Formula; Space group; Functional; Result
cubic SrCaSi; F-43m, #216; ML-DFT (r2SCAN); maximum clamped-film piezoelectric constant e31,f 0.100 C/m2
tetragonal Ti₆Al₂₀Fe₅Co₉; I-4m2, #119; ML-DFT (r2SCAN); current spin polarisation P 15 %